Q: What does ML-r2SCAN meta-GGA give for Mg16ThSi7O32 (P-43m)?
A: The hole effective mass is 9.0 mₑ.

Q: What does ML-r²SCAN+rVV10 give for C6H6CdAl8O4 (C2/c)?
A: The hole effective mass is 2.21 mₑ.

Q: What does ML-r²SCAN+rVV10 give for HfSn5H17C18O7 (P-1)?
A: The hole effective mass is 2.71 mₑ.

Task: estimate the ML-r²SCAN+U result for Lu2Cu3FeO6 (C2/m).
Answer: hole effective mass 4.3 mₑ